Machine-learning estimates, not calculations

hexagonal La2O3 (P-3m1), C substituting for O directly beside one N atom in place of a host O atom
functional: estimated HSE06
remark: shallow levels aren't counted
position of the +7/+5 level above the VBM: 0.95 eV

HfZrO4 (Pc), single Cu interstitial directly beside the Ba_Zr substitutional defect, an ordered alloy
functional: ML-estimated HSE06
complex binding energy, Ba_Zr(-1) + Cu_i(+2) → Ba_Zr–Cu_i(+1): 0.63 eV

Al2O3 (R-3c), I interstitial carrying total charge -1, corundum
functional: surrogate r2SCAN
energy barrier for diffusion (excluding formation): 1.58 eV

B4 ZnO, Li_i interstitial next to an extra, interstitial zinc atom
functional: ML-predicted HSE06
binding energy of the +1 complex: -0.32 eV

cubic Sc2O3 (Ia-3), Sr at a Sc site next to the O vacancy
functional: ML-predicted HSE06
remark: shallow levels aren't counted
0/-1 charge-state transition energy above the VBM: 4.68 eV

3C-SiC, nearest-neighbour configuration of interstitial Li and a single B atom replacing C
functional: ML-estimated HSE06
defect-pair binding energy for B_C(-1) + Li_i(+1) → B_C–Li_i(0): 0.93 eV

polar orthorhombic HfO2, F on O's site next to Fe on Hf's site
functional: ML-HSE06
binding energy of the complex formed via F_O(-1) + Fe_Hf(-2) → F_O–Fe_Hf(-3): 0.45 eV

quartz (SiO2) (P3221), Al in place of one Si atom next to substitutional N on the O sublattice
functional: surrogate HSE06
remark: shallow levels aren't counted
ε(+1/0) above the valence band maximum: 1.7 eV

C-type Y2O3, nearest-neighbor pair of a phosphorus atom occupying an yttrium site and oxygen replacing an yttrium atom
functional: surrogate HSE06
binding energy (positive if they attract) (O_Y(-1) + P_Y(0) → O_Y–P_Y(-1)): 2.12 eV

GeO2 (P3121), mobile interstitial Te [+1], α-quartz
functional: surrogate r2SCAN
migration barrier: 0.73 eV

monoclinic ZrO2, Sc at a Zr site paired with Zn in place of one Zr atom
functional: ML-predicted HSE06
remark: shallow levels aren't counted
transition level above valence band (+1/0): 0.47 eV

wurtzite GaN, Sb substituting for Ga immediately neighbouring K on the Ga sublattice
functional: surrogate HSE06
stabilization energy of the pair in K_Ga(-1) + Sb_Ga(+2) → K_Ga–Sb_Ga(+1): 1.11 eV

In2O3, Pd interstitial carrying total charge +3, bixbyite
functional: ML-r2SCAN
migration energy: 1.37 eV

β-Si3N4 (P63/m), complex of one Sn atom in place of a host Si atom and a single C atom replacing N at nearest-neighbour separation
functional: surrogate HSE06
binding energy at E_F = the conduction band's bottom: -1.09 eV

zircon (ZrSiO4), single Re atom replacing Si in the first coordination shell of an extra F atom between lattice sites
functional: ML-estimated HSE06
remark: shallow levels aren't counted
0/-1 level relative to the VBM: 4.67 eV

wurtzite AlN (P63mc), Ge on Al's site next to interstitial O
functional: estimated HSE06
energy lowering upon pairing, Ge_Al(-1) + O_i(-2) → Ge_Al–O_i(-3): -0.11 eV

tetragonal SrTiO3 (I4/mcm), Al_Ti substitutional defect as a nearest neighbour of Ge substituting for Sr
functional: surrogate HSE06
remark: shallow levels aren't counted
thermodynamic -1/-3 level above the valence band: 3.38 eV

diamond cubic Si (Fd-3m), Be_Si-Cr_i pair
functional: surrogate HSE06
binding energy at E_F = the valence band's top: 1.59 eV

germanium, 1NN complex of C substituting for Ge with substitutional Se on the Ge site
functional: ML-estimated HSE06
remark: shallow levels aren't counted
energy of the +1/0 transition below the conduction band bottom: 0.25 eV

Ga2O3 (C2/m), Mn_Ga-V_Ga pair with charge -3, β-phase
functional: surrogate r2SCAN
kinetic barrier to long-range diffusion: 1.99 eV

C (Fd-3m), Sb migration by the interstitial mechanism, diamond-cubic, charge +1
functional: ML-predicted HSE06
rate-limiting migration barrier: 5.9 eV

sphalerite-type CdTe, I occupying one Te site and Sc substituting for Cd side by side
functional: ML-estimated HSE06
binding energy of the complex formed via I_Te(+1) + Sc_Cd(+1) → I_Te–Sc_Cd(+2): -0.28 eV

Rh, Au substituting Rh and migrating via a Rh vacancy, fcc
functional: surrogate r2SCAN
migration enthalpy: 1.85 eV

rock-salt TiN, Ti-site Se with an adjacent Ti vacancy
functional: ML-r2SCAN
migration barrier: 4.03 eV